Approximate values from a learned model for possibly hypothetical materials (not simulated directly).

ML-r²SCAN predicts that Li2Ge2PdRh3 (space group I-42m) has a formation energy of -0.58 eV/atom.